formula & space group & system & method & remark & result \\
\hline
Sc2AsSb & R-3m & - & ML-r2SCAN & - & ΔE_f -1.3 eV per atom \\
orthorhombic AgTiSnS4 & Imma & - & ML-PBEsol & - & intrinsic resistivity at 300 K 96 μΩ·cm \\
Mg2Er on Ge(111) & - & - & ML-r2SCAN & - & interfacial energy -1.0 J/m2 \\
non-crystalline Si0.65Ge0.22Zn0.13O1.87 & - & - & ML-r2SCAN & a learned potential made the glass & zero-frequency dielectric constant 4.9 \\
orthorhombic RaZnF4 & Cmc2_1 & 300 K & ML-r2SCAN+U & - & κ_lat without phonon-isotope scattering 1.3 W/mK \\
monoclinic Ba2GeO3 & P2_1/m & - & ML-HSE06 & - & electronic part of the relative permittivity (ε_el) 4.0 \\
In0.4375Al0.5625As0.25Sb0.75/Hg0.6875Zn0.3125S0.0625Se0.5625Te0.375 on GaSb(001) & - & - & ML-HSE06 + spin-orbit coupling & this method failed a lab check & ΔE_c (second layer relative to the first layer) -1.2 eV \\
tetragonal GaOF & P4_2/m & - & ML-HSE06 & - & estimated VBM–CBM gap 5.0 eV \\
rhombohedral CuIn3Si2Te2 & R-3m & - & ML-r2SCAN & - & high-frequency dielectric constant ε_∞ (r2SCAN) 15 \\
trigonal indium(III) telluride (In2Te3) & P-31m & (10-10) slab & ML-r2SCAN+rVV10 & - & specific surface energy 0.3 J/m2 \\
rhombohedral Ba3SrWO6 & R-3c & - & ML-r2SCAN & - & electronic part of the relative permittivity (ε_el) 4.7 \\
MgW on amorphous ZrO2 & - & - & ML-r2SCAN & a learned potential made the glass; this method failed a lab check & effective work function 3.5 eV \\